ML-r2SCAN meta-GGA gives YScMg6 [P4/mmm] a density of electronic states at εF of 0.707 per eV per atom.